According to ML-optB86b-vdW, monoclinic Sc₄Sb₆Te₉S₆ in C2/m has a predicted band gap of 0.4 eV.
At the ML-DFT (r2SCAN) level, monoclinic ZnPbSbAs in Cc shows a predicted band gap of 0.0 eV.
According to ML-r2SCAN+rVV10, tetragonal RbNaGa₂Te₄ in I4̄2m has a predicted band gap of 0.7 eV.
At the ML-DFT (r2SCAN) level, hexagonal W₅N₉ in P6̄m2 shows a predicted band gap of 0.0 eV.
According to ML-DFT (r2SCAN), tetragonal SrAu₂Zn₂ in I4/mmm has a predicted band gap of 0.0 eV.
At the ML-r2SCAN+rVV10 level, trigonal Mg₃BiSb in P3m1 shows a predicted band gap of 0.4 eV.
At the ML-DFT (r2SCAN) level, CaMg7Si8B8 in Cmmm shows a predicted band gap of 0.0 eV.
At the ML-DFT (r2SCAN) level, Hf2SnNi in P4/mmm shows a predicted band gap of 0.0 eV.